Within ML-r2SCAN+rVV10, Br1 Cl5 Cs6 (space group C2/m, #12) is found to have a mean electron effective mass of 0.4 electron masses.